# Learned estimates of DFT results (not calculations)

formula  space group  theory  lowest plasma frequency [eV]
orthorhombic Sr₆Pd₅In  Cmmm  ML-r2SCAN  3.11
tetragonal Mn₆Ni₄Pd₃Pt₃  I4/mmm  ML-r2SCAN  2.77
tetragonal YHf₂P₂  P4/mbm  ML-r2SCAN  2.17
trigonal Y₂Sc₃Ga₂PPd₈  P321  ML-r2SCAN  2.35